ML-r²SCAN gives a (0001) slab of Cr3YMn2Te8 [R-3m, rhombohedral] an average surface stress (f_xx + f_yy)/2 (positive in tension) of 0.37 N/m.
ML-r²SCAN predicts that C4Co5Ga [P4/mmm, tetragonal] has a lowest plasmon frequency of 15.1 eV.
ML-r²SCAN gives GeRuSb2 [P4/mmm, tetragonal] a reflectivity (450 nm) of 57.0 %.
ML-r2SCAN+rVV10 predicts that NpNa2I6 [R-3, rhombohedral] has a formation energy per atom including spin-orbit coupling of -1.28 eV per atom.